Machine-learning estimates, not calculations

Within surrogate r2SCAN+rVV10, the Sc(0001)–fluorite-type BaF2(110) interface (remark: this method failed a lab check: a work of adhesion's change between two substrates) is found to have a work of separation of 0.87 J m-2.